Crystal, Symmetry, Case, Functional, Remark, Result
Rb2In2Si3O10, No. 2, -, ML-HSE06, -, predicted VBM–CBM gap 4.98 eV
"glassy Se-As-Ge (18 at.% As and 12 at.% Ge, balance Se)", -, -, an ML model of a learned potential, -, volumetric mass density 4.07 g/cm^3
CsAu3Sn4, I-42m, (103) surface, ML-r2SCAN, -, electron work function 3.47 eV
Zn16Cd4Te15Se5, No. 146, Sb-for-Te substitution (SbTe), ML-HSE06, further charges may be stable, E(1-/0) - E_VBM 0.34 eV
Cs2Cd3GeSb4, P-62m, -, ML-r2SCAN, -, heat of formation -0.30 eV atom⁻¹
amorphous W53Nb47 oxide, -, -, ML-r²SCAN+rVV10, a learned potential made the glass, elastic modulus (E) 42.0 GPa
Sr2PdAlO6, No. 14, -, ML-r2SCAN, -, shear modulus G 81 GPa
glassy gallium zinc tin oxide (Ga0.68Zn0.26Sn0.06O1.4), -, -, ML-r²SCAN+rVV10, a learned potential made the glass, elastic modulus (E) 109 GPa
amorphous La50W26Nb24 oxide, -, -, ML-r2SCAN, a learned potential made the glass, zero-frequency dielectric constant 18.4
CuNi2O3, No. 139, -, ML-r²SCAN+rVV10, -, predicted VBM–CBM gap 0.16 eV
Zn (0001)/B-terminated aluminium diboride-type TiB2 (0001), -, -, ML-r²SCAN+rVV10, this method failed a lab check, work of separation (WoS) 2.42 J m-2
Ni3Si (100) [Pm-3m]/BaF2 (111) [Fm-3m] interface, -, -, ML-r²SCAN+rVV10 with HSE06 band edges, this method failed a lab check, Schottky barrier Φn 2.99 eV